Ca3 Hf1 O15 Sn3 Ti2 [R$\bar{3}$] was studied in ML-HSE06, where its refr. index equals 1.99.
Within ML-r²SCAN and r²SCAN+rVV10, F1 K1 La2 O3 [P2$_{1}$/m] is found to have a refr. index of 1.82.
Al1 Cd1 In1 S2 Se2 [C2] was studied in ML-HSE06, where its refr. index equals 2.32.
Ba2P7Br [C2/c] was studied in ML-r²SCAN and r²SCAN+rVV10, where its refr. index equals 2.51.